{"formula": "monolayer α-In2Se3 (octahedral In down) on PdTe2", "xc": "ML-r²SCAN+rVV10", "Wad (unrelaxed) [J m⁻²]": 0.33}
{"formula": "hexagonal W4IrLa7Al4(10-10) surface", "sg": "P6_3/mmc", "xc": "ML-DFT (r2SCAN)", "E_surf [J m⁻²]": 1.01}